A fitted model's guesses for real and hypothetical materials (not simulated directly):

AlIr4Ca2Si3 [P-4m2, #115]
functional: ML-r²SCAN
intensity reflection coefficient at 650 nm: 56.2 %

Y3GeIn [Pmc21]
functional: ML-r²SCAN
intensity reflection coefficient at 650 nm: 48.7 %

Pd2Ti [Cmmm, #65]
functional: ML-r²SCAN
intensity reflection coefficient at 650 nm: 50.5 %

AlAu8Hf2 [Immm, #71]
functional: ML-r²SCAN
intensity reflection coefficient at 650 nm: 57.7 %

RhNi6Ba3C2 [R-3m, #166]
functional: ML-r²SCAN
intensity reflection coefficient at 650 nm: 48.0 %

Bi3CuSr [Pmn21, #31]
functional: ML-r2SCAN+rVV10
intensity reflection coefficient at 650 nm: 60.1 %

ZnIr2Ni3 [P-1, #2]
functional: ML-r²SCAN
intensity reflection coefficient at 650 nm: 69.1 %

Cu3Y8OSe4 [R-3m, #166]
functional: ML-r²SCAN
intensity reflection coefficient at 650 nm: 37.5 %

Ir4MgGe3 [I4/mmm, #139]
functional: ML-r²SCAN
intensity reflection coefficient at 650 nm: 50.3 %

AmAl2EuO6 [Imm2, #44]
functional: ML-r²SCAN
intensity reflection coefficient at 650 nm: 10.3 %

Nb2Ta [I4/mmm, #139]
functional: ML-r²SCAN
intensity reflection coefficient at 650 nm: 53.1 %

YbCuAl2 [R-3m]
functional: ML-r²SCAN
intensity reflection coefficient at 650 nm: 63.0 %

RhRuZn6AlY3Ba2 [P3, #143]
functional: ML-r²SCAN
intensity reflection coefficient at 650 nm: 54.2 %

YMg6Ga [Amm2]
functional: ML-r²SCAN
intensity reflection coefficient at 650 nm: 74.9 %

Al2Ir3Be [P6/mmm, #191]
functional: ML-r²SCAN
intensity reflection coefficient at 650 nm: 59.7 %

CoZr16C4N4 [Cmcm, #63]
functional: ML-r²SCAN
intensity reflection coefficient at 650 nm: 49.4 %